Estimated by a model fitted to DFT

## 4H-SiC (P63mc), first-neighbour pair formed by a single Cl atom replacing C and one O atom in place of a host Si atom
estimated HSE06 results
remark: shallow levels aren't counted
CBM-referenced depth of ε(+3/+2): 1.97 eV

## silicon, Cr at an interstitial site directly beside an interstitial H atom
ML-HSE06 results
pair binding energy at total charge +1: 1.21 eV

## HfO2 (Pca21), N interstitial adjacent to an empty Hf lattice site
surrogate HSE06 results
remark: shallow levels aren't counted
-3/-5 charge-state transition energy above the VBM: 3.94 eV

## θ-Al2O3, one Sn atom in place of a host Al atom as a nearest neighbour of the Ca-on-Al substitution
ML-estimated HSE06 results
neutral binding energy: 4.97 eV